Within ML-r2SCAN+U shifted to the HSE06 gap, tetragonal SrMnO3 (space group P4/mbm, no. 127) is found to have a refractive index at 589 nm (E ⊥ c) of 2.96.